Learned estimates of DFT results for possibly hypothetical materials (not simulated directly).

ML-r²SCAN run on Fe4Ge3Mn (Pm, #6) finished: N(EF) = 0.51 per eV per atom
ML-r2SCAN+rVV10 and HSE06 run on Ga4MnSe8Sn (P-4, #81) finished: birefringence = 0.04
ML-r2SCAN shifted to the HSE06 gap run on CCe2F2 (P-3m1, #164) finished: n (E ∥ c, λ = 589 nm) = 2.9
ML-r²SCAN run on Ga2Ir4MgNb (P4/mmm, #123) finished: ε2^inter(3 eV) = 23
ML-r2SCAN + SOC run on AlHNaSb (P63mc, #186) finished: conduction-band spin splitting Δc = 3 meV
ML-r2SCAN+U run on KLi2NiO5 (P2/m, #10) finished: energetic preference for ferromagnetism over the lowest-lying alternative ordering = -4 meV per magnetic atom
ML-r²SCAN run on Pd4Th3 (R-3, #148) finished: ε2^inter(0.75 eV) = 58
ML-r²SCAN run on ordered AgScSe0.5S1.5 (Imm2, #44) finished: energy spacing of the two uppermost valence bands = 0.28 eV
ML-r²SCAN run on amorphous Zr69B27Fe4 (remark: a learned potential made the glass) finished: average coordination number = 12
ML-r²SCAN run on OSiTe (Pmn21, #31) finished: energy distance from the lowest conduction band to the next = 0.3 eV
ML-HSE06 run on AgInSeTe (Cc, #9), Mn atom occupying an In lattice site (Mn_{In}) (remark: further charges may be stable) finished: (0/1-) acceptor level below the conduction band = 0.8 eV
ML-r²SCAN run on IrRh2V3 (Cmmm, #65) finished: single-crystal elastic constant C13 = 201 GPa
ML-r2SCAN+U run on CuO2Sn (P42/m, #84) finished: vibrational free energy F_vib at T = 100 K = 51 meV/atom
ML-r2SCAN with HSE06 band edges run on kesterite Ag2GeSe4Zn, Ga atom occupying a Ge lattice site (Ga_{Ge}) (remark: further charges may be stable) finished: (0/1-) acceptor level below the conduction band = 1.2 eV
ML-r²SCAN run on P7Se (Fm-3m, #225) finished: visible light transmittance of a 10 nm film = 22 %
ML-r²SCAN run on Ba2Cu4InSn (P-3m1, #164) finished: ε2^inter(0.75 eV) = 25